Estimated by a model fitted to DFT

## wurtzite AlN, K at an interstitial site adjacent to the Ge-on-Al substitution
ML-estimated HSE06 results
binding energy of the pair in charge state 0: 1.15 eV

## La2O3 (P-3m1), vacancy-mediated As diffusion, hexagonal, on O's site, paired with a vacancy of O, charge +3
estimated r2SCAN results
activation energy for migration: 1.73 eV

## InGaZnO4 (P2/m), As-on-Ga substitution directly beside the S_O substitutional defect, an ordered alloy
estimated HSE06 results
remark: shallow levels aren't counted
E(+4/+2) − E_VBM: 0.41 eV

## ZrO2 (P21/c), migration of interstitial tellurium, monoclinic, charge +6
ML-predicted r2SCAN results
activation energy for migration: 2.74 eV

## β-Si3N4, interstitial Fe next to interstitial H
estimated HSE06 results
energy gain upon Fe_i(+1) + H_i(-1) → Fe_i–H_i(0): 1.75 eV

## Hf0.5Zr0.5O2 in hafnia's polar orthorhombic form, with Hf and Zr in alternate (001) planes, N_i defect and the Cu-on-Zr substitution on neighbouring sites
ML-estimated HSE06 results
remark: shallow levels aren't counted
CBM-referenced depth of ε(+3/+2): 4.82 eV

## wurtzite GaN (P63mc), extra Be atom between lattice sites directly beside the Ni interstitial
estimated HSE06 results
remark: shallow levels aren't counted
transition level above valence band (+3/+2): 0.7 eV

## anatase TiO2, nearest-neighbour configuration of a single Al atom replacing Ti and the W_Ti substitutional defect
ML-predicted HSE06 results
remark: shallow levels aren't counted
ε(+3/+2) − E_V: 0.5 eV

## c-Si, nearest-neighbor pair of a Li atom at an interstitial site and an extra, interstitial Cu atom
estimated HSE06 results
remark: shallow levels aren't counted
energy of the +2/+1 transition above the valence band top: 0.6 eV

## 2H-MoS2 (P63/mmc), complex of a single Re atom replacing Mo and the Si_Mo substitutional defect at nearest-neighbour separation
ML-HSE06 results
binding energy (positive if they attract) (Re_Mo(+1) + Si_Mo(-1) → Re_Mo–Si_Mo(0)): 0.39 eV

## diamond, nearest-neighbour configuration of Be at a site normally held by C and the Nb_C substitutional defect
ML-predicted HSE06 results
binding energy for E_F pinned at the valence band's top: 4.33 eV

## diamond-cubic Ge, nearest-neighbour pair of interstitial Be and Si on the Ge sublattice
ML-predicted HSE06 results
remark: shallow levels aren't counted
+2/0 thermodynamic level (from VBM): 0.24 eV

## monoclinic HfO2 (P21/c), substitutional Be on the Hf site immediately neighbouring Nb substituting for Hf
ML-HSE06 results
binding energy for Be_Hf(+1) + Nb_Hf(+1) → Be_Hf–Nb_Hf(+2): 0.17 eV

## zinc-blende GaSb (F-43m), F on the Sb sublattice adjacent to Na substituting for Ga
estimated HSE06 results
remark: shallow levels aren't counted
transition level above valence band (0/-2): 0.64 eV

## WSe2, Au interstitial [-1], bulk 2H
ML-predicted r2SCAN results
migration barrier: 1.23 eV

## zinc-blende ZnSe, nearest-neighbour configuration of one Nb atom in place of a host Zn atom and the V_Zn defect
surrogate HSE06 results
fixed-charge binding energy (q = +1): 0.29 eV

## α-quartz SiO2, one Sc atom in place of a host Si atom in the first coordination shell of a single Sn atom replacing Si
ML-estimated HSE06 results
binding energy, neutral complex from neutral partners: 0.2 eV

## 4H-SiC, Co substituting for C paired with vanadium in an interstitial position
ML-predicted HSE06 hybrid DFT results
remark: shallow levels aren't counted
transition level above valence band (+1/0): 1.82 eV

## quartz-type GeO2, Hf_Ge substitution next to S on the O site
ML-predicted HSE06 results
remark: shallow levels aren't counted
energy of the +3/+2 transition above the valence band top: 0.73 eV

## hafnon, HfSiO4, nearest-neighbor pair of a Ge atom occupying a Hf site and Ag at a Hf site
ML-HSE06 results
remark: shallow levels aren't counted
location of ε(+1/0) above the valence band edge: 0.28 eV

## Si2N2O (Cmc21), I_O-Y_Si pair
ML-estimated HSE06 results
defect-pair binding energy for I_O(+1) + Y_Si(+1) → I_O–Y_Si(+2): 2.21 eV

## bixbyite In2O3, 1NN complex of a single Be interstitial with a single Be atom replacing In
ML-HSE06 results
remark: shallow levels aren't counted
(+2/+1) level measured from the valence band maximum: 0.27 eV

## wurtzite ZnO (P63mc), nearest-neighbor pair of nitrogen substituting for oxygen and carbon in place of one oxygen atom
ML-estimated HSE06 results
remark: shallow levels aren't counted
E(+1/-1) − E_VBM: 1.96 eV

## LaAlO3, Mn on interstitial sites with charge 0, rhombohedral
estimated HSE06 results
migration enthalpy: 0.95 eV